Rough figures, taken from calculations and perturbed at random.

The approximate HSE06 with spin–orbit coupling data give the segregation energy from the bulk for the Al dopant occupying Si site 3 in plane 2 of an amorphous Ti0.50Si0.50 contact to Si (1 Ti and 4 Si nearest neighbors, sample 7) as about -1.6 eV.
This section concerns P in a void of the film (site 1, with 4 Ti, 2 Ge and 1 Si as neighbours) at a contact of amorphous Ti0.62(Si,Ge)0.38 on Si0.5Ge0.5, sample 4, whose segregation energy from the bulk in approximate r²SCAN (VASP, relaxed) is about -1.1 eV.
In the case of substitutional S on Si site 3 (4 Si neighbours) in plane 3 of the a-Ti0.50(Si,Ge)0.50/Si0.5Ge0.5 interface (wide sample 6), the segregation energy from the bulk from approximate HSE06 (VASP, unrelaxed) is -0.73 eV.
Turning to the B-for-Ge substitution at plane 4, site 6 (2 Ge + 2 Si coordination) in wide sample 6 of the a-Ti0.50(Si,Ge)0.50-on-Si0.5Ge0.5 contact, the approximate r²SCAN (VASP, relaxed) segregation energy from the bulk amounts to -0.1 eV.
Within the approximate r²SCAN (VASP, relaxed, k points: 4, spin orbit: False) approximation, the segregation energy from the bulk for the Sb dopant occupying Si site 1 in plane 1 of an amorphous Pt0.50Si0.50 contact to Si (2 Pt and 2 Si nearest neighbors, sample 2) takes the value -0.87 eV.
For In for Ge in plane 2 (site 3, with 2 Ge and 2 Si as neighbours) at a contact of amorphous Ti0.50(Si,Ge)0.50 on Si0.5Ge0.5, sample 1, the segregation energy from the bulk at the approximate r²SCAN (Ansatz, unrelaxed) level of theory is about -1.0 eV.
For the segregation energy from the bulk of B for Si in plane 3 (site 1, with 4 Si as neighbours) at a contact of amorphous Zr0.50Si0.50 on Si, sample 1, approximate r²SCAN (VASP, relaxed) yields -0.4 eV.
At the approximate r²SCAN (VASP, unrelaxed, k points: 2, spin orbit: False) level, the segregation energy from the bulk for the phosphorus dopant replacing silicon at site 1 of atomic plane 5 (coordinated by 4 Si) at the interface between silicon and amorphous Hf0.50Si0.50, sample 2 is -0.3 eV.
Density functional theory with approximate r²SCAN (VASP, relaxed) puts the segregation energy from the bulk for the selenium dopant at void site 1, surrounded by 2 Ti and 5 Si atoms, in an amorphous Ti0.50Si0.50 contact layer on silicon (wide sample 2) at about -2.3 eV.
For Ga_Si at the a-Ti0.33(Si,Ge)0.67/Si0.5Ge0.5 contact (sample 3, plane 3, site 1, neighbours: 1 Ge, 3 Si), the segregation energy from the bulk expected from approximate r²SCAN (VASP, unrelaxed) is about 0.19 eV.
The entry for the P-for-Ge substitution at plane 3, site 4 (3 Ge + 1 Si coordination) in a-Ti0.50(Si,Ge)0.50-on-Si0.5Ge0.5 contact sample 4 records the approximate r²SCAN (VASP, relaxed, force limit: 0.01) segregation energy from the bulk as about -0.5 eV.
At the approximate HSE06 with spin–orbit coupling level, the segregation energy from the bulk for Sb for Si in plane 3 (site 3, with 4 Si as neighbours) at a contact of amorphous Ni0.50Si0.50 on Si, sample 4 is about -0.90 eV.
With exchange and correlation described by approximate r²SCAN (VASP, unrelaxed, k points: 2), the segregation energy from the bulk for As in a void of the film (site 3, with 3 Ti, 2 Ge and 2 Si as neighbours) at a contact of amorphous Ti0.50(Si,Ge)0.50 on Si0.5Ge0.5, sample 17 is -0.04 eV.
[approximate r²SCAN (VASP, relaxed)] The segregation energy from the bulk for a-Ti0.50Ge0.50/Ge contact sample #1 with Ge-site B in the film (site #4, neighbors 6 × Ti, 2 × Ge) is 0.11 eV.
At the approximate HSE06 with spin–orbit coupling level, the segregation energy from the bulk for As for Si in plane 4 (site 4, with 4 Si as neighbours) at a contact of amorphous Ti0.50Si0.50 on Si, sample 9 is about -0.27 eV.
When In for Si in plane 5 (site 4, with 4 Si as neighbours) at a contact of amorphous Ti0.33Si0.67 on Si, sample 4 is treated with approximate r²SCAN (VASP, relaxed), the segregation energy from the bulk is about -0.04 eV.
Going by approximate HSE06 with spin–orbit coupling, the segregation energy from the bulk for the As dopant occupying Si site 3 in plane 1 of an amorphous Y0.33Si0.67 contact to Si (1 Y and 4 Si nearest neighbors, sample 3) should be about -1.1 eV.
The approximate HSE06 with spin–orbit coupling number for the segregation energy from the bulk of the B-for-Ge substitution at plane 2, site 3 (1 Ge + 3 Si coordination) in a-Ti0.33(Si,Ge)0.67-on-Si0.5Ge0.5 contact sample 1 is -0.18 eV.
